Estimates from a network trained on simulations for known or invented materials (not calculations):

[ML-r2SCAN, quasi-harmonic to first order] Y₄Bi₃ (space group I4̄3d): r²SCAN orientation-averaged coefficient of linear thermal expansion at 300 K = 13.9 ×10⁻⁶ K⁻¹
[ML-r2SCAN] BaMn3O6 (space group Immm): mean linear CTE at 300 K = 9.4 ×10⁻⁶ K⁻¹
[ML-r2SCAN, quasi-harmonic to first order] BaYMgNi₂Pt₃ (space group Imm2): r²SCAN orientation-averaged coefficient of linear thermal expansion at 300 K = 11.9 ×10⁻⁶ K⁻¹
[ML-r2SCAN, quasi-harmonic to first order] AuB₂ (space group P6/mmm): r²SCAN orientation-averaged coefficient of linear thermal expansion at 300 K = 10.1 ×10⁻⁶ K⁻¹
[ML-r2SCAN, quasi-harmonic to first order] Ti3O4 (space group I4/mmm): r²SCAN orientation-averaged coefficient of linear thermal expansion at 300 K = 7.1 ×10⁻⁶ K⁻¹
[ML-r2SCAN] AlGaP2 (space group P-4m2): mean linear CTE at 300 K = 4.3 ×10⁻⁶ K⁻¹
[ML-r2SCAN, quasi-harmonic to first order] InSbO₄ (indium antimonate) (space group P2/c): r²SCAN orientation-averaged coefficient of linear thermal expansion at 300 K = 4.7 ×10⁻⁶ K⁻¹
[ML-r2SCAN, quasi-harmonic to first order] Gd₃Mg₂AlSi₂O₁₂ (space group I4₁/acd): r²SCAN orientation-averaged coefficient of linear thermal expansion at 300 K = 6.7 ×10⁻⁶ K⁻¹
[ML-r2SCAN] C8H14NO7V (space group P-1): mean linear CTE at 300 K = 23.1 ×10⁻⁶ K⁻¹
[ML-r2SCAN, quasi-harmonic to first order] BaSr3Si2O8 (space group P21): r²SCAN orientation-averaged coefficient of linear thermal expansion at 300 K = 12.4 ×10⁻⁶ K⁻¹
[ML-r2SCAN, quasi-harmonic to first order] NbCoGa (space group P6̄2m): r²SCAN orientation-averaged coefficient of linear thermal expansion at 300 K = 8.6 ×10⁻⁶ K⁻¹
[ML-r2SCAN, quasi-harmonic to first order] Cu₂MgSe₂S (space group Cmc2₁): r²SCAN orientation-averaged coefficient of linear thermal expansion at 300 K = 8.2 ×10⁻⁶ K⁻¹
[ML-r2SCAN, quasi-harmonic to first order] Ce3Mg4ZrSc4N12 (space group Cm): r²SCAN orientation-averaged coefficient of linear thermal expansion at 300 K = 9.2 ×10⁻⁶ K⁻¹
[ML-r2SCAN] Ga₈BiAsP₈ (space group F4̄3m): mean linear CTE at 300 K = 6.4 ×10⁻⁶ K⁻¹
[ML-r2SCAN, quasi-harmonic to first order] Na₆CdCl₈ (space group Fm3̄m): r²SCAN orientation-averaged coefficient of linear thermal expansion at 300 K = 34.4 ×10⁻⁶ K⁻¹
[ML-r2SCAN] RuSi (ruthenium monosilicide) (space group P2₁3): mean linear CTE at 300 K = 5.6 ×10⁻⁶ K⁻¹
[ML-r2SCAN] Ba₂SrTeO₆ (space group C222₁): mean linear CTE at 300 K = 10.0 ×10⁻⁶ K⁻¹
[ML-r2SCAN, quasi-harmonic to first order] BeWO4 (space group P3121): r²SCAN orientation-averaged coefficient of linear thermal expansion at 300 K = 15.5 ×10⁻⁶ K⁻¹
[ML-r2SCAN+rVV10, quasi-harmonic to first order] Y4Ti3As2O15 (space group Pnma): r²SCAN orientation-averaged coefficient of linear thermal expansion at 300 K = 6.2 ×10⁻⁶ K⁻¹
[ML-r2SCAN+rVV10, quasi-harmonic to first order] Hf3Ga2N (space group P4132): r²SCAN orientation-averaged coefficient of linear thermal expansion at 300 K = 8.6 ×10⁻⁶ K⁻¹
[ML-r2SCAN, quasi-harmonic to first order] Mn₃Fe₂Si₃ (space group P6₃/mcm): r²SCAN orientation-averaged coefficient of linear thermal expansion at 300 K = 10.7 ×10⁻⁶ K⁻¹
[ML-r2SCAN] SrZn4Si2 (space group Cmmm): mean linear CTE at 300 K = 18.8 ×10⁻⁶ K⁻¹
[ML-r2SCAN+rVV10] TeSiF₂ (space group P2₁): mean linear CTE at 300 K = 23.1 ×10⁻⁶ K⁻¹
[ML-r2SCAN, quasi-harmonic to first order] Nd₂VIr₂O₉ (space group Cmc2₁): r²SCAN orientation-averaged coefficient of linear thermal expansion at 300 K = 6.2 ×10⁻⁶ K⁻¹